Machine-learning estimates, not calculations

{"compound": "P213 CoSi(100) on P4/mbm Nb3Si2(100)", "method": "estimated r²SCAN+rVV10", "work of separation W_sep [J m⁻²]": 3.7}